ML-r2SCAN predicts that Mo2PdRh2O3 (I41/amd) has a predicted energy band gap of 0.00 eV. ML-r2SCAN+U predicts that MgNiO2 (Imma, No. 74) has a formation energy from the elements of -2.14 eV per atom.